Machine-learning estimates, not calculations

compound  system  method  remark  result
quartz-type GeO2  chlorine atom at an interstitial site paired with a nitrogen atom at an interstitial site  estimated HSE06  shallow levels aren't counted  thermodynamic 0/-1 level above the valence band 4.01 eV
4H-SiC  Pd on Si's site next to a vacancy of C  surrogate HSE06  -  binding energy when E_F lies at the valence band's top 1.48 eV